Estimated by a model fitted to DFT

We ran ML-predicted HSE06 on the (Ta_Al + Clᵢ) complex in theta-alumina (C2/m, No. 12) and found that its pairing energy ((Ta_Al-Clᵢ)⁺³ formed from Ta_Al⁺² + Clᵢ⁺¹, energy cost of separating the pair) is -0.88 eV.